These calculated values have been blurred a little, so none is exact.

Applied to Zr at the Hf position adjacent to Mg at the Hf position in monoclinic HfO2 (P21/c), approximate HSE06 gives the binding energy (positive if they attract) (Fermi level at mid-gap) as 0.13 eV.
With the approximate r2SCAN functional, the binding energy (positive if they attract) (Al_Zn(+1) + v_Te(0) → Al_Zn–v_Te(+1)) for Al on Zn's site next to a vacancy of Te in ZnTe (F-43m) (remark: Al_Zn–v_Te can rearrange into a lower defect; v_Te can rearrange into a lower defect) works out to 0.39 eV.
We consider N on O's site next to Si on Hf's site in HfSiO4 (I41/amd), for which the approximate HSE06 binding energy (positive if they attract) (N_O(0) + Si_Hf(0) → N_O–Si_Hf(0)) is about 0.57 eV.
The approximate HSE06 number for the binding energy (positive if they attract) (Ca_Al(+1) + Hf_Al(+1) → Ca_Al–Hf_Al(+2)) of Ca on Al's site next to Hf on Al's site in wurtzite AlN (P63mc) is about -0.10 eV.
The value we adopt for the approximate HSE06 binding energy (positive if they attract) (Fermi level at mid-gap) of Y at the Zr position adjacent to Sc at the Zr position in monoclinic O2Zr is about 0.10 eV.
Approximate HSE06 puts the binding energy (positive if they attract) (Al_Sn(+1) + In_Sn(+1) → Al_Sn–In_Sn(+2)) for In at the Sn position adjacent to Al at the Sn position in rutile O2Sn (P42/mnm) (remark: Al_Sn–In_Sn(+2) can rearrange into a lower defect; the host may rearrange around Al_Sn–In_Sn(+2)) at 1.06 eV.
We report the approximate r2SCAN binding energy (positive if they attract) (Zr_Al(0) + v_N(-1) → Zr_Al–v_N(-1)) for a N vacancy adjacent to Zr at the Al position in AlN as 3.4 eV.
This section concerns an O vacancy adjacent to P at the Si position in zircon (O4SiZr), whose binding energy (positive if they attract) (P_Si(+1) + v_O(-1) → P_Si–v_O(0)) in approximate HSE06 is 1.36 eV.
The approximate HSE06 prediction for the binding energy (positive if they attract) (Fermi level at mid-gap) of a native C interstitial adjacent to substitutional Ge in cubic diamond (C) is 1.4 eV.
With approximate r2SCAN, the binding energy (positive if they attract) (Zn_Si(0) + C_i(+1) → Zn_Si–C_i(+1)) for an interstitial C atom adjacent to substitutional Zn in Si (remark: Zn_Si–C_i(+1) can rearrange into a lower defect; Zn_Si–C_i(+1) has rearranged away from the named sites; the host may rearrange around Zn_Si–C_i(+1); Zn_Si–C_i can rearrange into a lower defect) is about 1.78 eV.
Going by approximate PBE0, the binding energy (positive if they attract) (Al_Hf(-1) + Ti_Hf(0) → Al_Hf–Ti_Hf(-1)) for Ti at the Hf position adjacent to Al at the Hf position in HfO4Zr (Pc, an ordered alloy) (remark: Al_Hf–Ti_Hf can rearrange into a lower defect) should be 0.3 eV.
The approximate r2SCAN functional places the binding energy (positive if they attract) (Hf_Y(0) + v_O(0) → Hf_Y–v_O(0)) for an O vacancy adjacent to Hf at the Y position in bixbyite O3Y2 at about 0.53 eV.
Note that the approximate HSE06 binding energy (positive if they attract) (Fermi level at mid-gap) for an interstitial O atom adjacent to an interstitial O atom in β-N4Si3 (remark: O_i–O_i can rearrange into a lower defect; the host may rearrange around O_i(-2)) is about 0.90 eV.
